Estimated by a model fitted to DFT

According to ML-estimated HSE06, the As_O-Si_O pair in tetragonal SrTiO3 has a defect-pair binding energy for As_O(+1) + Si_O(+6) → As_O–Si_O(+7) of 0.75 eV.
According to ML-HSE06, a complex of F substituting for O and a Nb atom occupying a Hf site in polar orthorhombic HfO2 has a binding energy (positive if they attract) (Fermi level at mid-gap) of -0.19 eV.
At the ML-HSE06 level, a single O interstitial with Sn occupying one Ge site as its nearest neighbour in zinc-blende SiGe (an ordered alloy) shows a pair binding energy at total charge 0 of 0.02 eV.
According to ML-HSE06, La on the Ga sublattice and substitutional Li on the Ga site on neighbouring sites in wurtzite GaN has a binding energy with pair and constituents neutral of 0.93 eV.
At the ML-estimated HSE06 level, a vacancy of O next to interstitial K in low quartz (SiO2) shows a binding energy, neutral complex from neutral partners of 1.57 eV.
According to surrogate HSE06, a Sc atom occupying a C site beside Au in place of one C atom in 4H-SiC has a fixed-charge binding energy (q = +2) of 1.21 eV.
According to ML-predicted HSE06, the La_Hf-Sr_Si complex in HfSiO4 (I41/amd) has a binding energy (positive if they attract) (La_Hf(-1) + Sr_Si(0) → La_Hf–Sr_Si(-1)) of 0.46 eV.
At the ML-HSE06 level, the Br_P-Nb_Ga complex in zinc-blende GaP (F-43m) shows a charge-conserving binding energy for Br_P(0) + Nb_Ga(0) → Br_P–Nb_Ga(0) of 0.8 eV.
At the estimated HSE06 level, substitutional Mg on the Zn sublattice beside a Cd atom occupying a Ga site in crystalline InGaZnO4, with Ga and Zn ordered in rows shows a neutral binding energy of 0.03 eV.
At the estimated HSE06 level, the Mg_Al-Co_i pair in theta-Al2O3 shows a binding energy of the complex formed via Mg_Al(-1) + Co_i(+2) → Mg_Al–Co_i(+1) of 1.41 eV.
At the ML-HSE06 level, B substituting for Si directly beside Ni on the Si sublattice in silicon shows a binding energy (positive if they attract) (B_Si(-1) + Ni_Si(0) → B_Si–Ni_Si(-1)) of 0.09 eV.
According to surrogate HSE06, the Zr-on-Mg substitution and the Be interstitial side by side in MgO (Fm-3m) has a binding energy (positive if they attract) (Zr_Mg(0) + Be_i(0) → Zr_Mg–Be_i(0)) of 0.89 eV.
At the estimated HSE06 level, Al substituting for Ca next to a Se_F substitution in fluorite CaF2 shows a binding energy (positive if they attract) (Al_Ca(+1) + Se_F(0) → Al_Ca–Se_F(+1)) of 1.27 eV.
According to ML-predicted HSE06, a complex of Ta occupying one Ga site and substitutional Fe on the Ga site at nearest-neighbour separation in β-Ga2O3 has a binding energy when E_F lies at the host's own trapped hole's level of -0.31 eV.
According to ML-predicted HSE06, substitutional Ga on the Hf sublattice next to a K atom occupying a Zr site in Hf0.5Zr0.5O2 in hafnia's polar orthorhombic form, with Hf and Zr in alternate (001) planes has a binding energy of the pair in charge state +1 of 1.3 eV.
At the ML-estimated HSE06 level, a complex of the Cu-on-B substitution and Cl at a site normally held by N at nearest-neighbour separation in hexagonal BN shows a binding energy associated with Cl_N(+1) + Cu_B(-2) → Cl_N–Cu_B(-1) of 3.91 eV.
According to surrogate HSE06, a nearest-neighbor pair of a H_i interstitial and indium substituting for carbon in diamond has a pair binding energy (In_C(-1) + H_i(+1) → In_C–H_i(0)) of 2.99 eV.
At the ML-estimated HSE06 level, Ca on Ge's site next to a vacancy of Ge in diamond-cubic Ge shows a fixed-charge binding energy for Ca_Ge(-2) + v_Ge(-1) → Ca_Ge–v_Ge(-3) of 1.66 eV.
At the ML-HSE06 level, Ti occupying one Zn site and the Cu_Zn substitutional defect side by side in wurtzite ZnO shows a binding energy (positive if they attract) (Cu_Zn(0) + Ti_Zn(+1) → Cu_Zn–Ti_Zn(+1)) of 0.6 eV.
According to ML-predicted HSE06, nickel replacing a gallium atom next to zirconium in place of one gallium atom in zinc-blende GaAs has a Fermi-level-dependent binding energy at the conduction band's bottom of 0.26 eV.
According to surrogate HSE06, a complex of lanthanum replacing a zinc atom and tellurium substituting for selenium in cubic ZnSe has a binding energy with the Fermi level at the conduction band's bottom of 0.06 eV.
At the ML-predicted HSE06 level, the Na_i defect and Hf at a site normally held by In on neighbouring sites in zinc-blende InP shows a binding energy at E_F = mid-gap of -0.33 eV.
At the surrogate HSE06 level, a nearest-neighbor pair of a Fe_i interstitial and substitutional Cd on the Si sublattice in Si2N2O (Cmc21) shows a binding energy for E_F pinned at the valence band's top of 1.19 eV.
According to ML-estimated HSE06, a single Zr atom replacing Ge directly beside Nb occupying one Ge site in rutile GeO2 has a charge-neutral pair binding energy of 0.14 eV.
According to estimated HSE06, an extra, interstitial carbon atom next to interstitial hydrogen in molybdenite (MoS2) (P63/mmc) has a binding energy (positive if they attract) (C_i(0) + H_i(0) → C_i–H_i(0)) of 2.17 eV.
According to ML-estimated HSE06, a nearest-neighbor pair of zirconium at a lanthanum site and nitrogen in place of one oxygen atom in rhombohedral LaAlO3 has a binding energy associated with N_O(+3) + Zr_La(+1) → N_O–Zr_La(+4) of 0.27 eV.
According to ML-HSE06, the Mo_Al-Fe_i pair in wurtzite AlN has a binding energy for Mo_Al(+2) + Fe_i(+2) → Mo_Al–Fe_i(+4) of -1.73 eV.
According to estimated HSE06, interstitial Cr beside an Ag_Zr substitution in monoclinic ZrO2 has a neutral binding energy of 6.99 eV.
According to ML-HSE06, a nearest-neighbor pair of interstitial Na and Ti substituting for In in bixbyite In2O3 (Ia-3) has an equilibrium binding energy at the conduction band's bottom of -0.21 eV.
At the ML-HSE06 level, a nearest-neighbor pair of a C_i interstitial and O substituting for Se in 2H-WSe2 shows a binding energy at E_F = the conduction band's bottom of 0.55 eV.
At the ML-predicted HSE06 level, a complex of an extra, interstitial Cl atom and a Mn atom at an interstitial site in ceria (CeO2) shows a complex binding energy, Cl_i(+1) + Mn_i(+3) → Cl_i–Mn_i(+4) of 0.2 eV.
At the estimated HSE06 level, the Li_Be-V_O complex in wurtzite BeO shows a defect-pair binding energy for Li_Be(-1) + v_O(+2) → Li_Be–v_O(+1) of 2.39 eV.